Estimated by a model fitted to DFT

Within surrogate r²SCAN, diffusion of interstitial sulfur in bixbyite O<sub>3</sub>Sc<sub>2</sub> in Ia-3, no. 206 (neutral) is found to have a migration barrier of 1.39 eV.

Within ML-estimated HSE06, diffusion of interstitial germanium in corundum Al<sub>2</sub>O<sub>3</sub> in R-3c, no. 167 (+2 charge state) is found to have a migration barrier of 2.31 eV.

Diffusion of interstitial argon in zinc-blende AlAs in F-43m, no. 216 (neutral) was studied in ML-r²SCAN, where its migration barrier equals 1.16 eV.

Migration of the Cu<sub>Zn</sub>–V<sub>Zn</sub> pair in zinc-blende SZn in F-43m, no. 216 (-3 charge state) was studied in surrogate r²SCAN, where its migration barrier equals 1.36 eV.

Within estimated HSE06, diffusion of interstitial tin in diamond-cubic Si in Fd-3m, no. 227 (-1 charge state) is found to have a migration barrier of 0.75 eV.

Within ML-predicted HSE06, migration of the Ti<sub>Si</sub>–V<sub>Si</sub> pair in 3C-CSi in F-43m, no. 216 (-2 charge state) is found to have a migration barrier of 3.99 eV.

Within ML-predicted HSE06, diffusion of interstitial vanadium in zinc-blende TeZn in F-43m, no. 216 (+2 charge state) is found to have a migration barrier of 1.34 eV.

Diffusion of interstitial carbon in wurtzite AlN in P6<sub>3</sub>mc, no. 186 (neutral) was studied in ML-HSE06, where its migration barrier equals 1.84 eV.